* Cu₂GeO₄ (R3̄), (011̄2)-oriented surface: ML-r²SCAN isotropic part of the surface stress tensor (positive for tension) 0.11 N/m